Predictions of a model fitted to DFT for possibly hypothetical materials.

junction between GaSb and Ga0.6875Al0.3125Sb (substrate: Al0.3125Ga0.6875Sb(001)) by ML-HSE06 + SOC (remark: this method failed a lab check) => conduction band lineup (Al0.3125Ga0.6875Sb measured from GaSb) 0.3 eV
a-Ga24.3Hf13.1O62.6 by ML-r²SCAN+rVV10 (remark: a learned potential made the glass) => E 124 GPa
a-Ta15.9Y14.9Hf2.3O66.8 by ML-r²SCAN with HSE06's shift (remark: a learned potential made the glass; this method failed a lab check) => estimated optical band gap E_g from the Tauc plot 5.0 eV
Hf2O3Se (P21) by ML-r²SCAN+rVV10 => CBM effective mass 1.3 m₀
BeAl2O4(100) (olivine structure)–Pb(111) interface by ML-r²SCAN+rVV10 (remark: this method failed a lab check) => interface separation energy 0.9 J/m^2
Ag2HoSbTe4 (I-42m) by ML-r²SCAN+rVV10 => hole eff. mass 0.4 m₀
V2Cr3Si3 (Ibam, #72) by ML-DFT (r2SCAN) => ħω_p 1.6 eV
Fe2NiBN (P-4m2, #115) by ML-DFT (r2SCAN) => modulus of elasticity in shear 106 GPa
PtGa2 deposited on 4H-SiC(000-1) by ML-r²SCAN with HSE06 band edges (remark: this method failed a lab check) => Schottky barrier height for electrons 1.4 eV
CaAl2Ge3O10 (P21, #4) by ML-DFT (r2SCAN) => modulus of elasticity in shear 36 GPa
a-GaSiSbTe (atomic ratio Ga:Si:Sb:Te = 14:15:35:36) by ML-hybrid DFT (HSE06) (remark: a learned potential made the glass) => estimated bandgap without tail states 1.4 eV
Na2BeCeTe4 (P2/m) by ML-hybrid DFT (HSE06) => estimated band-gap energy 1.0 eV
Nb5Co (Cmmm, #65) by ML-DFT (r2SCAN) => K_0 175 GPa
BL SnSbSe3 by ML-r²SCAN+rVV10 (remark: this method failed a lab check) => separation energy per unit area 0.33 J/m^2
Nd3Se2I5 (Pnma, #62) by ML-r²SCAN+rVV10 => CBM effective mass 1.2 m₀
OsSiS (12-1) surface (P21/c, #14) by ML-r²SCAN+rVV10 => IP 5.1 eV